These calculated values have been blurred a little, so none is exact

AlN (space group P63mc), Ta on interstitial sites carrying total charge +2, wurtzite, unpaired electrons: 1
functional: approximate r2SCAN
migration energy (within the (0 0 1) plane): 1.33 eV

4H-SiC, Sc on Si's site next to interstitial C
functional: approximate HSE06
charge-neutral pair binding energy: 2.23 eV

Al2O3 (space group C2/m), Hf on Al moving with a neighbouring V_Al [-2], θ-phase
functional: approximate r2SCAN
activation energy for migration (along [0 1 0]): 2.6 eV

C (space group Fd-3m), complex of a S_C substitution and Sn replacing a C atom
functional: approximate HSE06
remark: S_C–Sn_C(0) has rearranged away from the named sites; the host may rearrange around S_C–Sn_C(0); S_C–Sn_C(0) may not be converged
transition level for +1/0 relative to the VBM: 2.62 eV